Predictions of a model fitted to DFT for real and hypothetical materials (not first-principles results)

cubic LaAlO₃(110) covered by PdSb₂(100); ML-r2SCAN+rVV10 (remark: this method failed a lab check); work of separation W_sep 0.60 J m⁻²
NiSb(101̄0) covered by Sc₂O₃(100); ML-r2SCAN+rVV10 (remark: this method failed a lab check); work of separation W_sep 0.96 J m⁻²
Pa(110) covered by hexagonal C(0001); ML-r2SCAN+rVV10 (remark: this method failed a lab check); work of separation W_sep 0.90 J m⁻²
rhombohedral Ga₂O₃(0001) covered by PdCoO₂(0001); ML-r2SCAN+rVV10 (remark: this method failed a lab check); work of separation W_sep 2.51 J m⁻²
Nb₂AlC(0001) covered by InGaP₂(100) [zincblende (110)]; ML-r2SCAN+rVV10 (remark: this method failed a lab check); work of separation W_sep 3.29 J m⁻²
GaF₃(011̄2) covered by KLaTe₂(101̄1); ML-r2SCAN+rVV10 (remark: this method failed a lab check); work of separation W_sep 0.82 J m⁻²
SrS(100) covered by RhSi(111), fit 2; ML-r2SCAN+rVV10 (remark: this method failed a lab check); work of separation W_sep 1.29 J m⁻²
ScAlN₂(110) [wurtzite (10-10)] covered by LiZn(110); ML-r2SCAN+rVV10 (remark: this method failed a lab check); work of separation W_sep 1.58 J m⁻²
P63/mmc K3Sb(0001) on I4/mmm Ca4As2O(101); ML-r2SCAN+rVV10 (remark: this method failed a lab check); work of separation W_sep 0.75 J m⁻²
TbNiSb(110) covered by GaAs(110); ML-r2SCAN+rVV10 (remark: this method failed a lab check); work of separation W_sep 1.35 J m⁻²
CuInO₂(011̄2) covered by SrPd₂(111); ML-r2SCAN+rVV10 (remark: this method failed a lab check); work of separation W_sep 1.62 J m⁻²
orthorhombic BiVO₄(010) covered by Cr₃C(001); ML-r2SCAN+rVV10 (remark: this method failed a lab check); work of separation W_sep 2.82 J m⁻²
tetragonal PbTiO₃(100) covered by BaZnOS(110); ML-r2SCAN+rVV10 (remark: this method failed a lab check); work of separation W_sep 1.58 J m⁻²
YCuS₂(001) covered by CdSnAs₂(110); ML-r2SCAN+rVV10 (remark: this method failed a lab check); work of separation W_sep 0.49 J m⁻²
NbRu(110) covered by NiS(112̄0); ML-r2SCAN+rVV10 (remark: this method failed a lab check); work of separation W_sep 3.58 J m⁻²
Cu₃TaTe₄(110) covered by SnO₂(100); ML-r2SCAN+rVV10 (remark: this method failed a lab check); work of separation W_sep 0.66 J m⁻²